# Surrogate-model predictions for materials that may not exist

amorphous Sb64Ge25W11 oxide by ML-r²SCAN+rVV10 (remark: a learned potential made the glass) -> formation energy -1.6 eV/atom
LuBO3 in Pnma by ML-HSEsol -> predicted band gap 6.8 eV